Estimates, from a fitted model

compound | ML-estimated lattice constant a [Å]
CsCr₃Br₃I₄ (No. 159) = 8.6
Rb₂MgH₄ (No. 139) = 4.25
TeInPt₂ (No. 225) = 6.4
Cu₂Zn₀.₆Fe₀.₄SnS₄ (No. 121) = 5.57
ordered Cd₂Sn₀.₇₅Si₀.₂₅ (No. 225) = 7.7
SrDy₂PdO₅ (No. 127) = 6.7
Hg₃PBrO₄ (No. 198) = 8.2
Pm-3n Ta3Bi = 5.46